crystal  space group  case  method  remark  result
Cu2Al2Te3Se  C2  F replacing Te, defect formation energy minimized over growth conditions  ML-r²SCAN+rVV10 with HSE06 band edges  further charges may be stable  formation energy with the Fermi level at midgap 2.67 eV
MgBe2S3  Cc  Ho on Mg's site  ML-r²SCAN with HSE06 band edges  further charges may be stable; 4f levels left out  E(0/+1) - E_VBM 3.55 eV
ZrZnGa  P-6m2  -  ML-PBEsol, from the Fermi surface  -  mean plasma energy ħω_p 3.99 eV
ZrWY  P4/nmm  (001) surface  ML-RPBE  -  O adsorption energy (RPBE) -2.82 eV
silicon with a dysprosium oxide overlayer  -  -  ML-r²SCAN with hybrid band edges  a learned potential made the glass; this method failed a lab check; 4f levels left out  conduction-band edge of Dy2O3 above that of Si 1.46 eV
bilayer HgHCl  -  -  ML-r²SCAN+rVV10  this method failed a lab check  ideal work of separation 0.321 J m⁻²
CaAs2O6  P-31m  -  ML-r²SCAN  -  static relative permittivity 9.5
a-Al0.72Ga0.23In0.05O1.5  -  -  ML-r²SCAN+rVV10  a learned potential made the glass  energy of formation ΔEf -2.85 eV per atom